Rough figures, taken from calculations and perturbed at random.

We consider interstitial vanadium diffusion in diamond-cubic germanium (singly positive, unpaired electrons: 4), for which the approximate DFT-HSE06 3D migration barrier is 0.98 eV.
We consider I4_1/amd YSi2(001) on P-4m2 CdZnTe2(001) [zincblende (100)] (remark: this method failed a lab check: a barrier's change between two metals on one substrate), for which the approximate r2SCAN+rVV10 with HSE06 band edges Schottky barrier height for holes is about 0.47 eV.
Estimated E_m in the (0 0 1) plane for interstitial chlorine (Cl(i)) diffusion in anatase titanium(IV) oxide (singly positive) (approximate DFT-r2SCAN): about 0.8 eV.
Approximate DFT-r2SCAN puts the migration barrier ΔE_m in all three dimensions (upper limit) for interstitial antimony (Sb(i)) diffusion in β-gallia (triply positive) at about 2.30 eV.
Within approximate DFT-HSE06, the pair binding energy (neutral defects, energy cost of separating the pair) for the complex formed by an oxygen substitutional on carbon and a nitrogen substitutional on carbon (O(C)–N(C)) in zinc-blende carborundum comes to about -0.3 eV.
The approximate DFT-HSE06 pair binding energy (neutral defects, energy cost of separating the pair) for the complex formed by the nitrogen interstitial and the nitrogen interstitial (N(i)–N(i)) in 4H-carborundum (remark: N_i can rearrange into a lower defect) is about 2.18 eV.
Approximate r2SCAN+rVV10 with HSE06 band edges | PtSe2 on Sb2Te3 (remark: this method failed a lab check: barrier for holes) | VBO (Sb2Te3 relative to PtSe2) | about 0.64 eV
The value we adopt for the approximate DFT-HSE06 migration barrier along [1 0 1] of interstitial cobalt (Co(i)) diffusion in monoclinic zirconium oxide (doubly positive, unpaired electrons: 1) (remark: If the spin changes on the way, to 3 unpaired electrons, the barrier in r2SCAN could be as low as 2.90 eV; If the spin changes on the way, to 3 unpaired electrons, the barrier in HSE06 could be as low as 2.59 eV) is 2.54 eV.
Modelling the amorphous HfSiO4/Rh interface (remark: a learned potential made the glass) with approximate DFT-r2SCAN, one finds that the work per unit area to separate the interface without relaxation is 0.76 J/m².
Note on the complex formed by a scandium substitutional on hafnium and an aluminum substitutional on zirconium (Sc(Hf)–Al(Zr)) in hafnium zirconate (HfZrO4) (Pc, no. 7, alloy in an ordered configuration) (remark: Al_Zr–Sc_Hf can rearrange into a lower defect): metastable E_c − ε(−2/−1) with approximate DFT-HSE06 is 4.30 eV.
Turning to a Σ3(112) iridium grain boundary with chlorine segregated to interstitial site 1, the approximate r2SCAN (VASP, on a learned potential's structure, coarse mesh) per-defect segregation energy amounts to -2.58 eV.
The approximate DFT-HSE06 result for the E_c − ε(+3/+4) of Fe on Ti's site next to a vacancy of O in tetragonal SrTiO3 (I4/mcm) (remark: sensitive to the host's soft mode; the perfect host can distort, which the reference lacks) is 3.09 eV.
For the complex formed by a substitutional aluminum dopant and a substitutional aluminum dopant (Al(C)–Al(C)) in cubic diamond (carbon), the approximate DFT-r2SCAN ε(0/+1) − E_v is about 0.15 eV.
[approximate r2SCAN+rVV10 with HSE06 band edges] The CBO (InOF relative to LaP) for a film of Fddd InOF(011) on Fm-3m LaP(100) is about -0.60 eV.
We consider the Zn0.25Cd0.75S0.3125Te0.6875/HgZnTe (Hg content 56.25%) interface, strained to CdSe0.6875Te0.3125 (001), for which the approximate HSE06 + SOC VBO (Zn0.25Cd0.75S0.3125Te0.6875 relative to Hg0.5625Zn0.4375Te) is -0.44 eV.
